Estimated by a model fitted to DFT

Q: What does ML-r2SCAN+rVV10 give for orthorhombic aluminum titanate (011) with an orthorhombic Cu3Sn (001) overlayer (remark: this method failed a lab check: work of separation)?
A: The interfacial work of separation is 0.37 J m⁻².

Task: estimate the ML-r2SCAN+rVV10 result for α-V3S (110) with a cubic lanthanum tristannide (111) overlayer.
Answer: interfacial work of separation 1.99 J m⁻²

Task: estimate the ML-r2SCAN+rVV10 result for cubic beryllium selenide (100) with an orthorhombic dinickel silicide (100) overlayer (remark: this method failed a lab check: work of separation).
Answer: interfacial work of separation 1.9 J m⁻²

Task: estimate the ML-r2SCAN+rVV10 result for cubic cobalt(II) oxide (100) with a hexagonal hafnium diboride (10-11) overlayer (remark: this method failed a lab check: work of separation).
Answer: interfacial work of separation 1.84 J m⁻²